# Values estimated by a neural network (not simulated directly)

[ML-r2SCAN] Ge3N4 in P-3m1: predicted band-gap energy = 2.20 eV
[ML-r2SCAN] GeSi4S6 in F-43m, (100) surface: γ_surf = 0.37 J/m²
[ML-HSE06 + SOC] junction between InAlSb (In fraction 0.25) and In0.4375Al0.5625As0.5625Sb0.4375, pseudomorphic on InP(001) (remark: this method failed a lab check): CBM of In0.4375Al0.5625As0.5625Sb0.4375 relative to In0.25Al0.75Sb = -0.05 eV
[ML-r2SCAN] Pt7Ge2B2 in Cmmm: heat of formation = -0.26 eV atom⁻¹